# Approximate values from a learned model for real and hypothetical materials

According to ML-r²SCAN, AlAuCo (No. 1) has an intrinsic resistivity at 300 K of 34 uOhm cm. According to ML-r²SCAN+U, DyRuO3 (Pnma) has a modulus of rigidity (G) of 74 GPa. According to ML-HSE06, InAgI2Br2 (No. 1) has an estimated bandgap of 3.0 eV. According to ML-r²SCAN+rVV10 with HSE06 band edges, ML ZrSe2 in contact with HfSiS (remark: this method failed a lab check) has an n-type Schottky barrier of 0.2 eV. According to ML-HSE06, Rh3Ta3Sb4 (No. 220) has an estimated bandgap of 1.0 eV. According to ML-r²SCAN, the (001) surface of Rh2CuSb (I4/mmm) has a hydrogen adsorption energy calculated with the r²SCAN functional of -0.6 eV. At the ML-r²SCAN and r²SCAN+rVV10 level, ordered SrTe0.75S0.25 (No. 166) shows an optical permittivity ε_opt of 5.1. At the ML-r²SCAN+rVV10 with HSE06 band edges level, F on Te's site in MgTe (F-43m) (in the growth that favours it most) (remark: further charges may be stable) shows a defect formation enthalpy with the Fermi energy at midgap of 1.6 eV. At the ML-r²SCAN+rVV10 level, ScBiSe2 (No. 166) shows a bulk elastic modulus of 57 GPa. According to ML-r²SCAN+rVV10 with HSE06 band edges, orthorhombic Ag2GeS3(100) grown on hexagonal CdSe(11-20) has a valence band discontinuity ΔE_v (positive if higher in Ag2GeS3) of 0.0 eV. At the ML-HSE06 level, the point defect Al_Zn in zinc metastannate (No. 161) (remark: further charges may be stable) shows a (+1/0) CTL above the VBM of 3.1 eV. At the ML-r²SCAN+rVV10 level, Pt(111) on MgO(110) (rock salt structure) (remark: this method failed a lab check) shows an interfacial cleavage energy of 2.0 J/m^2. According to ML-r²SCAN+rVV10 with HSE06 band edges, interstitial H in Cd3MgSe4 (P-43m) (in the growth that favours it most) (remark: further charges may be stable) has a defect formation enthalpy with the Fermi energy at midgap of 1.5 eV. According to ML-HSE06, the point defect Eu_Cu in CuLa3O6 (No. 2) (remark: further charges may be stable) has a (+1/0) CTL above the VBM of 1.2 eV. At the ML-r²SCAN level, the Zr5Si3–GaN(0001) interface shows an interfacial energy per unit area (γ_int) of 0.4 J/m^2. According to ML-r²SCAN, quasi-harmonic to first order, YbNi5Si3 (Pnma) has an average linear CTE at room temperature (r2SCAN) of 11 ×10⁻⁶ K⁻¹.